| Formula | Space group | Functional | Result |
|---|---|---|---|
| gold aluminum telluride AuAl5Te8 | P-42m, No. 111 | ML-r2SCAN and r2SCAN+rVV10 | electronic contribution to the dielectric constant 8.0 |
| TiGa2FeIr2O12 | P-31c, No. 163 | ML-HSE06, on the structure from r2SCAN | ε_∞ (HSE06) 11 |
| magnesium gallium tin nitride MgGa2SnN4 | I-4, No. 82 | ML-r2SCAN meta-GGA | r2SCAN high-frequency relative permittivity 5.7 |
| copper tantalum oxide CuTa3O8 | Ibam, No. 72 | ML-HSE06 hybrid DFT | electronic contribution to the dielectric constant 5.4 |
| Li14Sb2O3N6 | P-3 | ML-r2SCAN meta-GGA | electronic contribution to the dielectric constant 4.0 |
| copper gallium chromium oxide Cu2GaCrO4 | P-3m1, No. 164 | ML-r2SCAN+U+rVV10 and HSE06 | electronic contribution to the dielectric constant 5.2 |
| ordered Mg0.5Cd0.5F2 | P4/mmm, No. 123 | ML-r2SCAN meta-GGA | r2SCAN high-frequency relative permittivity 2.3 |
| NaPSe2 | P1 | ML-HSE06 hybrid DFT | electronic contribution to the dielectric constant 5.2 |
| sodium barium niobium oxide NaBa3NbO6 | R-3c, No. 167 | ML-r2SCAN meta-GGA | r2SCAN high-frequency relative permittivity 4.0 |
| SrCuO2 | Cmcm | ML-PBEsol+U | electronic contribution to the dielectric constant 5.7 |
| Na3Lu2CoCl12 | P21/c | ML-HSE06 hybrid DFT | electronic contribution to the dielectric constant 3.0 |
| KZnF3 | Pnma | ML-PBEsol+U | electronic contribution to the dielectric constant 2.4 |